Formula & Space group & Functional & Result \\
\hline
monoclinic LaGeCeO₅ & P2₁/c & ML-r2SCAN & hole mass 46 m_e \\
orthorhombic KCdP₃O₉ & Pnma & ML-r2SCAN & hole mass 6.8 m_e \\
tetragonal Si₃MoN₆ & I4mm & ML-r²SCAN, averaged at 300 K, over all directions & mean hole mass 1.07 mₑ \\
triclinic C₉H₁₁V₃O₂S & P1̄ & ML-r²SCAN+rVV10 & hole mass 19.3 m_e \\
orthorhombic (SbH₄)₂MgF₄ & Pnma & ML-r²SCAN+rVV10 & hole mass 1.84 m_e \\
orthorhombic Ba₃Y₆MnCu₂O₁₅ & Pnma & ML-r2SCAN & hole mass 20.6 m_e \\
trigonal InBrF & P3₁12 & ML-r²SCAN+rVV10 & hole mass 1.80 m_e \\
Pb6CdTe7 & R-3 & ML-r²SCAN+rVV10 & hole mass 0.264 m_e \\
ZnAl2GeN4 & I-4 & ML-r2SCAN & hole mass 1.39 m_e \\
Sr4GeS6 & Cmcm & ML-r2SCAN & hole mass 1.38 m_e \\
C14H12ScBr5O8 & Aea2 & ML-r²SCAN+rVV10 & hole mass 6.0 m_e \\
Ba2MgGe2O7 & P-421m & ML-r2SCAN & hole mass 7.1 m_e \\
triclinic ordered Cs₀.₅K₁.₅LiLaAt₆ & P1̄ & ML-r²SCAN+rVV10 & hole mass 2.35 m_e \\
hexagonal MgBe₃O₄ & P6₃mc & ML-r2SCAN & hole mass 2.47 m_e \\
RbK3Te4 & Pmm2 & ML-r²SCAN+rVV10 & hole mass 1.07 m_e \\
Y2ZrO5 & C2/c & ML-r²SCAN+U & hole mass 3.14 m_e \\
Ge8BC8P & P3m1 & ML-HSE06 with spin-orbit coupling where it matters, averaged at 300 K, over all directions & mean hole mass in HSE06 0.56 mₑ \\
orthorhombic PbMn₃O₈ & Cccm & ML-r²SCAN+U & hole mass 4.4 m_e \\
cubic MoTeO₆ & Fm3̄m & ML-r2SCAN & hole mass 1.93 m_e \\
K2RbY3Co3F18 & P1 & ML-r²SCAN+U & hole mass 48 m_e \\
monoclinic Cs₂Cr₂SiTe₆ & C2/m & ML-r²SCAN+rVV10 & hole mass 0.66 m_e \\
triclinic Zn₃Cu₆PbI₁₄ & P1 & ML-r²SCAN+rVV10 & hole mass 2.84 m_e \\
rhombohedral KBa₃IrO₆ & R3̄c & ML-r2SCAN & hole mass 6.5 m_e \\
triclinic C₁₅H₂₂AlNO & P1̄ & ML-r²SCAN+rVV10 & hole mass 9.1 m_e \\